Machine-learning estimates, not calculations

alpha-Al2O3 (space group R-3c), Li_Al-Zr_Al complex | ML-predicted HSE06 (remark: shallow levels aren't counted) | E(+1/0) − E_VBM: 0.85 eV
alpha-quartz SiO2 (space group P3221), Si vacancy in the first coordination shell of As substituting for O | ML-estimated HSE06 (remark: shallow levels aren't counted) | energy of the -1/-3 transition above the valence band top: 6 eV